Estimates for ideal, clean interfaces

## film of CoSi$_{2}$(110) (Fm$\bar{3}$m) on MgGeO$_{3}$(110) (C2/c)
estimated r²SCAN+rVV10 results
remark: this method failed a lab check: work of separation
work of interfacial separation: 0.88 J/m2

## film of Nb$_{2}$Se(100) (C2/m) on Ca$_{3}$PN(100) (Pm$\bar{3}$m)
estimated r²SCAN+rVV10 results
remark: this method failed a lab check: work of separation
work of interfacial separation: 1.6 J/m2

## Pnma PrScO3(100) on P-4m2 CdZnTe2(100) [zincblende (110)]
estimated r²SCAN+rVV10 results
work of interfacial separation: 0.56 J/m2

## film of Nb$_{2}$GaC(0001) (P6$_{3}$/mmc) on Zr$_{5}$Si$_{3}$(10$\bar{1}$0) (P6$_{3}$/mcm)
estimated r²SCAN+rVV10 results
work of interfacial separation: 4.42 J/m2

## film of TiRu(111) (Pm$\bar{3}$m) on PdHg(110) (P4/mmm)
estimated r²SCAN+rVV10 results
work of interfacial separation: 2.94 J/m2

## film of Mo$_{3}$Si(110) (Pm$\bar{3}$n) on ZrGe(001) (Pnma)
estimated r²SCAN+rVV10 results
work of interfacial separation: 3.78 J/m2

## film of RuO$_{2}$(100) (P4$_{2}$/mnm) on CsF(100) (Fm$\bar{3}$m)
estimated r²SCAN+rVV10 results
remark: this method failed a lab check: work of separation
work of interfacial separation: 0.41 J/m2

## film of BaWO$_{4}$(001) (I4$_{1}$/a) on SrZrO$_{3}$(010) (Pnma)
estimated r²SCAN+rVV10 results
work of interfacial separation: 1.4 J/m2

## film of Ti$_{2}$GaC(0001) (P6$_{3}$/mmc) on IrSi(010) (Pnma)
estimated r²SCAN+rVV10 results
work of interfacial separation: 5.07 J/m2

## film of Lu(10$\bar{1}$1) (P6$_{3}$/mmc) on PaN(111) (Fm$\bar{3}$m)
estimated r²SCAN+rVV10 results
work of interfacial separation: 3.54 J/m2

## film of K(110) (Im$\bar{3}$m) on SnS$_{2}$(0001) (P$\bar{3}$m1)
estimated r²SCAN+rVV10 results
remark: this method failed a lab check: work of separation
work of interfacial separation: 0.96 J/m2

## Cmc21 Cs2S3(010) on P-43m Cu3TaS4(100)
estimated r²SCAN+rVV10 results
work of interfacial separation: 0.87 J/m2

## Pnma Ir3Si4(100) on Pa-3 PtP2(100)
estimated r²SCAN+rVV10 results
remark: this method failed a lab check: work of separation
work of interfacial separation: 2.73 J/m2

## I4/mcm Hf2Si(001) on I4/mmm K2UO4(001)
estimated r²SCAN+rVV10 results
remark: this method failed a lab check: work of separation
work of interfacial separation: 1.38 J/m2

## film of In(110) (I4/mmm) on Ir$_{2}$Si(001) (Pnma)
estimated r²SCAN+rVV10 results
work of interfacial separation: 2.6 J/m2

## film of NdB$_{6}$(111) (Pm$\bar{3}$m) on TaO$_{2}$(100) (P4$_{2}$/mnm)
estimated r²SCAN+rVV10 results
work of interfacial separation: 1.58 J/m2

## ScPO$_{4}$(100) (zircon type) covered by Ti(0001)
estimated r²SCAN+rVV10 results
remark: this method failed a lab check: a work of adhesion's change between two substrates
work of separation (WoS): 1.49 J/m2

## film of ZnSe$_{2}$(100) (Pa$\bar{3}$) on NaCl(100) (Fm$\bar{3}$m)
estimated r²SCAN+rVV10 results
work of interfacial separation: 0.21 J/m2

## film of ZrCoBi(100) (F$\bar{4}$3m) on NdOBr(001) (P4/nmm)
estimated r²SCAN+rVV10 results
work of interfacial separation: 0.49 J/m2

## film of Pt(100) (Fm$\bar{3}$m) on MnSb(10$\bar{1}$0) (P6$_{3}$/mmc)
estimated r²SCAN+rVV10 results
work of interfacial separation: 3.43 J/m2

## film of AuSn(0001) (P6$_{3}$/mmc) on LiTl(111) (Pm$\bar{3}$m)
estimated r²SCAN+rVV10 results
work of interfacial separation: 2.08 J/m2

## I4/mmm SnF4(001) on I-4 ZnIn2Se4(100)
estimated r²SCAN+rVV10 results
work of interfacial separation: 0.22 J/m2

## film of Ti$_{3}$AlC(110) (Pm$\bar{3}$m) on TiN(100) (Fm$\bar{3}$m)
estimated r²SCAN+rVV10 results
work of interfacial separation: 3.59 J/m2

## film of Ba$_{3}$GeO(010) (Pnma) on ZnO(11$\bar{2}$0) (P6$_{3}$mc)
estimated r²SCAN+rVV10 results
work of interfacial separation: 1.13 J/m2

## film of LaMg$_{2}$(100) (Fd$\bar{3}$m) on TiSe$_{2}$(0001) (P$\bar{3}$m1)
estimated r²SCAN+rVV10 results
work of interfacial separation: 1.72 J/m2

## P63/mmc Ti(0001) on P63/mmc Ru(10-11)
estimated r²SCAN+rVV10 results
work of interfacial separation: 6.38 J/m2

## Hf(0001) on TaN-ended Ta2N(−12−11) (ε-Fe2N structure)
estimated r²SCAN+rVV10 results
remark: this method has passed no lab check, and failed one on pairs that react
work of separation (WoS): 4.54 J/m2

## film of TiAl(110) (P4/mmm) on SmRh(110) (Pm$\bar{3}$m)
estimated r²SCAN+rVV10 results
work of interfacial separation: 2.89 J/m2

## Cmce Ga(001) on I4/mmm TiAl3(101)
estimated r²SCAN+rVV10 results
work of interfacial separation: 2.63 J/m2

## Pnma ZrGe(001) on Fm-3m CoSi2(110)
estimated r²SCAN+rVV10 results
work of interfacial separation: 2.47 J/m2

## Fm-3m YSe(100) on P63/mmc Mo2GaC(0001)
estimated r²SCAN+rVV10 results
work of interfacial separation: 2.23 J/m2

## film of Cr(110) (Im$\bar{3}$m) on Al(110) (Fm$\bar{3}$m)
estimated r²SCAN+rVV10 results
work of interfacial separation: 3.45 J/m2